A machine-learned model estimated all of the following values to approximate the stated functional; they are not calculations or measurements. Some random noise has been added.

Here the binding energy (positive if they attract) (between neutral defects) for Re on Cu's site next to interstitial H in Cu2O (Pn-3m) is given by ML-HSE06 as 1.8 eV.
The ML-HSE06 data give the E_bind (neutral pair from neutral constituents, energy cost of separating the pair) for a native O interstitial paired with a C atom occupying a Sc lattice site (O_i–C_Sc) in cubic Sc2O3 (No. 206) as about 4.9 eV.
The ML-HSE06 prediction for the pair binding energy for neutral defects (energy cost of separating the pair) of a Pd–Li defect pair (Pd<sub>i</sub>–Li<sub>i</sub>) in ZB indium phosphide is about 0.8 eV.
Method: ML-HSE06; property: binding energy Eb (neutral pair from neutral constituents, positive = bound); structure: a H dopant on an As site complexed with C in an interstitial position (H_As–C_i) in gallium(III) arsenide (GaAs); value: about 3.8 eV.
